| Crystal | Method | Remark | Result |
|---|---|---|---|
| non-crystalline Si0.76B0.24O1.08N0.53 | ML-r²SCAN | a learned potential made the glass | ε(0) 4.81 |
| non-crystalline Si0.79P0.21O0.52N1.06 | ML-r2SCAN+rVV10 | a learned potential made the glass | gravimetric density 2.91 g/cm3 |